{"formula": "K9BaV3S9O4", "sg": "#43", "case": "at T = 300 K", "xc": "ML-r²SCAN", "lattice thermal conductivity [W/(m K)]": 0.53}